crystal; method; result
I4/mmm Ca4P2O(001) on Pnma MoO3(100); ML-r²SCAN+rVV10 with HSE06 band edges; Ev(Ca4P2O) - Ev(MoO3) 2.7 eV
RbYS2(0001) (R-3m) covered by Li2S(111) (Fm-3m); ML-r²SCAN+rVV10 with HSE06 band edges; Ev(Li2S) - Ev(RbYS2) -2.0 eV
CaCd2Sb2(10-11) (P-3m1) covered by Sb2S3(100) (Pnma); ML-r²SCAN+rVV10 with HSE06 band edges; Ev(Sb2S3) - Ev(CaCd2Sb2) -1.8 eV
P63/mmc MoS2(0001) on Fm-3m CaF2(110); ML-r²SCAN+rVV10 with HSE06 band edges; Ev(MoS2) - Ev(CaF2) 3.3 eV
Pna21 BiInO3(010) on I-42d AgGaS2(101); ML-r²SCAN+rVV10 with HSE06 band edges; Ev(BiInO3) - Ev(AgGaS2) -1.2 eV
HfO2(111) (Fm-3m) covered by AgGaSe2(103) (I-42d); ML-r²SCAN+rVV10 with HSE06 band edges; Ev(AgGaSe2) - Ev(HfO2) 2.6 eV
K2S3(110) (Cmc21) covered by MgSc2S4(110) (Fd-3m); ML-r²SCAN+rVV10 with HSE06 band edges; Ev(MgSc2S4) - Ev(K2S3) -1.2 eV
TiO2(100) (P42/mnm) covered by CuAlSe2(110) (I-42d); ML-r²SCAN+rVV10 with HSE06 band edges; Ev(CuAlSe2) - Ev(TiO2) 2.5 eV
BaCu2O2(001) (I41/amd) covered by KF(100) (Fm-3m), lattice match 2; ML-r²SCAN+rVV10 with HSE06 band edges; Ev(KF) - Ev(BaCu2O2) -4.7 eV
WSe2(0001) (P63/mmc) covered by PtGeSe(010) (Pca21); ML-r²SCAN+rVV10 with HSE06 band edges; Ev(PtGeSe) - Ev(WSe2) -0.5 eV
SnO(001) (P4/nmm) covered by LaYO3(110) (Pnma); ML-r²SCAN+rVV10 with HSE06 band edges; Ev(LaYO3) - Ev(SnO) -2.2 eV
BiFeO3(11-20) (R3c) covered by SrCO3(001) (Pnma); ML-r²SCAN+rVV10 with HSE06 band edges; Ev(SrCO3) - Ev(BiFeO3) -1.0 eV
Fm-3m NaF(100) on R-3 Ba2BiSbO6(01-12); ML-r²SCAN+rVV10 with HSE06 band edges; Ev(NaF) - Ev(Ba2BiSbO6) -4.2 eV
AlNbO4(001) (C2/m) covered by SiO2(001) (P41212); ML-r²SCAN+rVV10 with HSE06 band edges; Ev(SiO2) - Ev(AlNbO4) -0.4 eV
LiCl(100) (Fm-3m) covered by AgLaOS(001) (P4/nmm); ML-r²SCAN+rVV10 with HSE06 band edges; Ev(AgLaOS) - Ev(LiCl) 3.3 eV
Sb2TeSe2(0001) (R3m) covered by WS2(0001) (P63/mmc); ML-r²SCAN+rVV10 with HSE06 band edges; Ev(WS2) - Ev(Sb2TeSe2) -0.3 eV